Surrogate-model predictions

| Formula | Functional | Remark | Work of separation [J m⁻²] |
|---|---|---|---|
| cubic AlP(110) deposited on cubic ScPtSb(110) | ML-r2SCAN+rVV10 | - | 1.33 |
| CaFe2O4-type SrY₂O₄(001) deposited on tetragonal GeO₂(110) | ML-r2SCAN+rVV10 | - | 1.18 |
| TiAl3-type NbGa₃(101) deposited on cubic Ag₂O(100) | ML-r2SCAN+rVV10 | this method failed a lab check: work of separation | 3.4 |
| fcc Cu(100) deposited on hexagonal close-packed Os(101̄0) | ML-r2SCAN+rVV10 | - | 4.16 |